Values estimated by a neural network for materials that may not exist (not first-principles results)

Formula & Symmetry & System & Method & Remark & Result \\
\hline
monoclinic zirconium sulfide ZrS3 & P21/m & Cl-for-S substitution & ML-DD-RSH-CAM & further charges may be stable & transition level above valence band (+1/0) 2.11 eV \\
interface of LaAlxSc1−xO3 (x = 0.75) with K0.5Ag0.5Ta0.75Sb0.25O3, coherently strained to (001)-oriented KTaO3 & - & - & an ML model of a dielectric-dependent hybrid + SOC & this method failed a lab check & hole barrier from the first layer into the second 0.03 eV \\